Machine-learning estimates for materials that may not exist (not simulated directly):

| Compound | Space group | Functional | Result |
|---|---|---|---|
| Ni3Ta2Si | P63/mmc, No. 194 | ML-r²SCAN | cohesive energy per atom 6.24 eV/atom |
| Y7HfScNbAl2 | C2/c | ML-r²SCAN | cohesive energy with SOC 4.45 eV/atom |